tetragonal Cu₅ScLa₄ in P4/mmm; ML-DFT-r2SCAN; wavelength (dip in reflectance) 598 nm